crystal  symmetry  functional  estimated band-gap energy [eV]
La3ONSe2  P21  ML-DFT (PBEsol)  1.86